A fitted model's guesses for possibly hypothetical materials (not calculations)

formula, space group, method, remark, result
YCuIn(10-10) surface, "P-62m, No. 189", ML-r2SCAN+rVV10, -, work function φ 3.68 eV
Ba2Sn2RuRhN, "I-4, No. 82", ML-r2SCAN meta-GGA, -, G 28.9 GPa
bilayer Ta3GeTe6, -, ML-r2SCAN+rVV10, this method failed a lab check, W_sep 0.364 J m-2
ZnO/In0.3125Al0.4375Ga0.25N interface on Al0.375Ga0.625N(0001), -, ML-HSE06 with spin–orbit coupling, this method failed a lab check, conduction-band edge of In0.3125Al0.4375Ga0.25N above that of ZnO -0.05 eV
P6/mmm LaCu2(10-11) on Pnma CaZrO3(010), -, ML-r2SCAN+rVV10 with HSE06 band edges, this method failed a lab check, electron injection barrier 1.18 eV
LaMnCo4(11-20) surface, "P6_3mc, No. 186", ML-r2SCAN meta-GGA, -, E_surf 1.49 J m-2
amorphous Al73Fe27 oxynitride with 8% N, -, ML-r2SCAN+rVV10, a learned potential made the glass, material density 3.66 g/cm^3
BaFe3SiBi2O11, "P2_1, No. 4", ML-r2SCAN+U, -, predicted VBM–CBM gap 1.40 eV
scheelite EuVO4, -, an ML model of an optimally tuned hybrid with spin-orbit coupling, -, predicted VBM–CBM gap 3.59 eV
CsBiO2, "C2/m, No. 12", ML-r2SCAN+U and HSE06, -, total (electronic + ionic) dielectric constant 11.6
DyZr3N2, "P2_1/c, No. 14", ML-r2SCAN meta-GGA, -, unscreened plasma frequency 2.42 eV
Dy3Ir7B2(01-18) surface, "R-3m, No. 166", ML-r2SCAN meta-GGA, -, E_surf 2.12 J m-2
C15H14FNO4, "Pc, No. 7", ML-r2SCAN meta-GGA, -, total (electronic + ionic) dielectric constant 3.86
Y2MnWN4, "Pmn2_1, No. 31", ML-r2SCAN meta-GGA, -, predicted VBM–CBM gap 0.19 eV
amorphous Si38Ba35B27 oxynitride with 38% N, -, ML-r2SCAN+rVV10, a learned potential made the glass, formation energy per atom -2.30 eV per atom
amorphous Co42Si19Te22Ni17, -, ML-r2SCAN meta-GGA, a learned potential made the glass, material density 7.34 g/cm^3